Surrogate-model predictions

Formula	Space group	System	Functional	Remark	Result
monoclinic HfO2	-	As on O's site next to interstitial H	estimated HSE06	shallow levels aren't counted	+6/+4 thermodynamic level (from VBM) 1.43 eV
diamond-cubic Ge	Fd-3m	aluminum atom occupying a germanium site paired with indium replacing a germanium atom	ML-predicted HSE06	shallow levels aren't counted	0/-1 ionization level above the VBM 0.15 eV
β-Ga2O3	-	complex of Fe in place of one Ga atom and Mo replacing a Ga atom	ML-estimated HSE06	shallow levels aren't counted	thermodynamic +2/+1 level above the valence band 2.14 eV
monoclinic ZrO2	P21/c	nearest-neighbour pair of B at a site normally held by Zr and interstitial N	estimated HSE06	shallow levels aren't counted	E(-2/-3) − E_VBM 3.95 eV
InGaZnO4	P2/m	Fe interstitial beside a vacancy on the In site, an ordered alloy	surrogate HSE06	shallow levels aren't counted	position of the +1/0 level above the VBM 1.48 eV
bixbyite Y2O3	-	nearest-neighbour pair of substitutional Sn on the Y site and Ge at a site normally held by Y	ML-HSE06	shallow levels aren't counted	-3/-4 charge-state transition energy above the VBM 5.47 eV
Cu2O	Pn-3m	interstitial Fe next to interstitial O	ML-estimated HSE06	shallow levels aren't counted	+2/+1 level, VBM-referenced 0.21 eV
zinc-blende GaAs	-	W replacing a Ga atom beside N replacing an As atom	ML-estimated HSE06	shallow levels aren't counted	thermodynamic +1/0 level above the valence band 0.94 eV